Output of a DFT surrogate for possibly hypothetical materials (not simulated directly).

[ML-r2SCAN+rVV10] Mg(OH)2 in bilayer form (remark: this method failed a lab check): work of separation W_sep = 0.553 J/m²
[ML-r²SCAN] TiAl2/Ga2AsSb(001) stack: areal energy density of the interface = 0.94 J/m²
[ML-r2SCAN+rVV10] AgSb3O8 in C2/m, (401) facet: ionization potential = 6.49 eV
[ML-HSE06+SOC] In0.25Ga0.75As/Cd0.25Mg0.75S0.75Se0.25 on GaAs(001) (remark: this method failed a lab check): conduction band offset (Cd0.25Mg0.75S0.75Se0.25 relative to In0.25Ga0.75As) = 0.42 eV
[ML-r²SCAN] Hf3Ir2PdAl3 in P-62m: heat of formation = -0.96 eV atom⁻¹
[ML-r²SCAN] InTiSi in P4/nmm, (001) facet: specific surface energy = 0.56 J/m²
[ML-r²SCAN] cadmium orthovanadate in Pmc21: hole mass = 3.4 m0
[ML-r²SCAN] SrTa8O14 in P-1, neutral oxygen monovacancy (V_O), μ_O at the O-rich limit: formation energy = 5.60 eV